# Output of a DFT surrogate for real and hypothetical materials (not first-principles results)

* Hf5Si4 in #92: ML-r2SCAN max. phononic bandgap width 77 cm⁻¹
* Ga5NiSe8S in #99: ML-r2SCAN max. phononic bandgap width 33 cm⁻¹
* MnIn4SnO8 in #160: ML-r2SCAN max. phononic bandgap width 12 cm⁻¹
* CdSe2 in #205: ML-r2SCAN max. phononic bandgap width 95 cm⁻¹
* Tm3Ag2GeSe3S2 in #1: ML-r2SCAN+rVV10 max. phononic bandgap width 18 cm⁻¹
* In7AlSb8 in Pa-3: ML-r2SCAN+rVV10 max. phononic bandgap width 78 cm⁻¹
* NaCaF3 in Pm-3m: ML-r2SCAN max. phononic bandgap width 38 cm⁻¹
* AgMgInSe3 in #8: ML-r2SCAN+rVV10 max. phononic bandgap width 33 cm⁻¹
* O2CuSbS4 in #121: ML-r2SCAN max. phononic bandgap width 148 cm⁻¹
* Zn2BaSbP in #36: ML-r2SCAN max. phononic bandgap width 30 cm⁻¹
* Li4Ga3Ge3O12Cl in P-1: ML-r2SCAN max. phononic bandgap width 105 cm⁻¹
* RbBaSb in P4/nmm: ML-r2SCAN+rVV10 max. phononic bandgap width 0 cm⁻¹
* YZnAsS in #129: ML-r2SCAN max. phononic bandgap width 0 cm⁻¹
* SrZnN4 in #5: ML-r2SCAN max. phononic bandgap width 1002 cm⁻¹
* LaFe2Si2 in #139: ML-r2SCAN max. phononic bandgap width 36 cm⁻¹
* Ta6Mn5Fe6P8O43 in P-1: ML-r2SCAN+U max. phononic bandgap width 211 cm⁻¹
* Sr2Ta2O7 in C2/m: ML-r2SCAN max. phononic bandgap width 174 cm⁻¹
* Ca3In2N4 in #12: ML-r2SCAN max. phononic bandgap width 15 cm⁻¹
* BaSr9ZnAu3 in Amm2: ML-r2SCAN+rVV10 max. phononic bandgap width 3 cm⁻¹
* Ni4Pd in I4/m: ML-r2SCAN max. phononic bandgap width 2 cm⁻¹
* Y4Te3 in #166: ML-r2SCAN+rVV10 max. phononic bandgap width 6 cm⁻¹
* KLaCdCl6 in P-31c: ML-r2SCAN+rVV10 max. phononic bandgap width 17 cm⁻¹
* Cd5Bi3O in I4/mcm: ML-r2SCAN+rVV10 max. phononic bandgap width 90 cm⁻¹
* Ag2MgSiO4 in I-4: ML-r2SCAN max. phononic bandgap width 246 cm⁻¹